* At1 Br2 Zr1 (Ama2, orthorhombic): ML-r2SCAN+rVV10 spin-orbit-corrected formation energy per atom -1.3 eV per atom
* Hf2 Nd2 O5 Te2 (I4/mmm, tetragonal): ML-r2SCAN+rVV10 maximum longitudinal phonon frequency at the Gamma point 891 cm-1
* Mn4FeGe3 (P-31m): ML-r2SCAN meta-GGA ħω_p,min 2.8 eV
* a-Hf-W-Si-Al-O (cation ratio Hf:W:Si:Al = 35:29:19:17): ML-r2SCAN+rVV10 (remark: a learned potential made the glass) mean cation coordination number 5.1
* Ti2Rh5Au (Pbam): ML-r2SCAN meta-GGA binding energy per atom relative to free atoms (SOC included) 5.5 eV per atom
* BaAs2GeO8 (P-3): ML-r2SCAN meta-GGA frequency of the highest polar LO mode 962 cm-1
* ZrZnGa2Rh4F24 (P-1): ML-r2SCAN meta-GGA predicted direct band gap 1.5 eV
* film of LaB6(111) on PtCoO2(01-12): ML-r2SCAN+rVV10 contact potential Vc -1.1 eV
* Ba2 Ge1 Pd4 Sb3 (P-3m1, trigonal): ML-r2SCAN meta-GGA first (lowest) plasmon energy 12 eV
* TlNdS2 (R-3m), at 300 K: ML-r2SCAN+rVV10 anharmonic phonon linewidth as a percentage of phonon frequency (weighted by heat capacity) 3.7
* SmTaO4 (P21/c): ML-r2SCAN meta-GGA E(VB) − E(VB−1) 0.00 eV
* Ga2 Nb1 Ta1 (Pmc21, orthorhombic): ML-r2SCAN meta-GGA small-sphere absorption in water over the 400–700 nm range 13 μm²/μm³